Zn2PbO4 (space group Imma), interstitial H atom
functional: an ML model of the study of a defect (r²SCAN, against HSE06's band edges, with one trapped carrier's self-interaction removed)
remark: further charges may be stable
ΔE_f of the defect at midgap under optimal growth conditions for its formation: -0.20 eV

N20H36Au2 (space group Pc)
functional: ML-r²SCAN+rVV10
effective mass (holes): 8.3 mₑ

V3Pd in contact with GaP(110)
functional: ML-r²SCAN with HSE06 band edges
remark: this method failed a lab check
electron injection barrier: 1.14 eV

amorphous Ge17In17Se66
functional: ML-r²SCAN with HSE06's shift
remark: a learned potential made the glass; this method failed a lab check
estimated optical band gap E_g from the Tauc plot: 1.55 eV

CuPd(110) on BaWO4(101) (scheelite structure)
functional: ML-r²SCAN+rVV10
remark: this method failed a lab check
ideal work of separation: 0.62 J/m^2

Ta2N(0001) (P-31m)/Ta(111) (Im-3m)
functional: ML-r²SCAN+rVV10
remark: this method failed a lab check
ideal work of separation: 4.99 J/m^2

MgZn16Ag7Au15 (space group C2/m)
functional: ML-r2SCAN
plasma frequency ω_p: 6.58 eV

PdS2 monolayer/graphite interface
functional: ML-r²SCAN+rVV10
unrelaxed work of adhesion: 0.31 J/m^2

KCu3Au2 (space group P6/mmm), neutral vacant Cu site, Cu-rich
functional: ML-r2SCAN
defect formation energy: 0.35 eV

Cd2Ge7O16 (space group P-4b2)
functional: ML-HSE06
high-frequency dielectric constant ε_∞: 3.30

Sn (space group I41/amd), isolated Zr impurity
functional: ML-r2SCAN
enthalpy of dissolution of the solute from its elemental form: 0.24 eV

Zn0.125Cd0.875S0.25Se0.75/InAs0.5625P0.4375 on GaAs(001)
functional: ML-HSE06 with spin–orbit coupling
remark: this method failed a lab check
valence band offset of Zn0.125Cd0.875S0.25Se0.75 with respect to InAs0.5625P0.4375: -0.81 eV

RbCa2Mn4Cl13 (space group P-42m)
functional: ML-r²SCAN+U and HSE06
high-frequency dielectric constant ε_∞: 2.81

Al4C3(0001) (R-3m) deposited on S(10-10) (P3121)
functional: ML-r²SCAN+rVV10 with HSE06 band edges
valence band offset of Al4C3 with respect to S: 1.16 eV

SbTeSe (space group P-1), Sb vacancy
functional: ML-r²SCAN+rVV10 with HSE06 band edges
remark: further charges may be stable
ε(+/0) − E_v: 0.12 eV

Ge(110) (Fd-3m)/LaAlO3(110) (Pm-3m)
functional: ML-r²SCAN+rVV10
remark: this method failed a lab check
ideal work of separation: 1.35 J/m^2

RbAgZnSe2 (space group Cmme)
functional: ML-r²SCAN+rVV10
estimated E_gap: 2.07 eV

AlGa3O12 (space group Pnna)
functional: ML-r²SCAN+U+rVV10 and PBEsol+U
total (electronic + ionic) dielectric constant: 8.0

Ga4H8Cl2O (space group C2/c)
functional: ML-r²SCAN+rVV10
effective mass (holes): 2.83 mₑ

amorphous Fe68Zr12Cu9C11
functional: ML-r2SCAN
remark: a learned potential made the glass
formation energy per atom: 0.11 eV atom⁻¹

Mg4CoNi3 (space group P4/mmm)
functional: ML-r2SCAN
G: 55 GPa

a-Zn14Ge5As7Te74 (at.%)
functional: ML-r2SCAN
remark: a learned potential made the glass
zero-frequency dielectric constant: 27.8

amorphous Al75Si19La6 oxide
functional: an ML model of a learned potential
dens.: 3.07 g/cm3

Sc2BeN (space group P-3m1)
functional: ML-PBEsol
estimated E_gap: 0.00 eV